These calculated values have been blurred a little, so none is exact.

Property: barrier height for electrons going from CaFI to MgI₂; system: MgI2 on CaFI; approximate r2SCAN+rVV10 with HSE06 band edges value: -1.1 eV.
We consider a vertical BiOBr/Bi₂Te₃ heterostructure of monolayers, for which the approximate r2SCAN+rVV10 with HSE06 band edges barrier height for electrons going from Bi₂Te₃ to BiOBr is about 0.14 eV.
We consider a vertical Mg(OH)₂/InSe heterostructure of monolayers, for which the approximate r2SCAN+rVV10 with HSE06 band edges barrier height for electrons going from InSe to Mg(OH)₂ is about 3.1 eV.
For a system consisting of a vertical PtSeS/WTeSe heterostructure of monolayers, the approximate r2SCAN+rVV10 with HSE06 band edges barrier height for electrons going from WTeSe to PtSeS is about -0.89 eV.
Our approximate r2SCAN+rVV10 with HSE06 band edges estimate of the barrier height for electrons going from Cu₂WS₄ to BiOCl for a vertical BiOCl/Cu₂WS₄ heterostructure of monolayers is about -1.0 eV.
Turning to a vertical MoTeSe/MoSe₂ heterostructure of monolayers, the approximate r2SCAN+rVV10 with HSE06 band edges barrier height for electrons going from MoSe₂ to MoTeSe amounts to about 0.00 eV.
Going by approximate r2SCAN+rVV10 with HSE06 band edges, the barrier height for electrons going from WTeS to ZrSe₂ for a vertical ZrSe₂/WTeS heterostructure of monolayers should be about -0.61 eV.
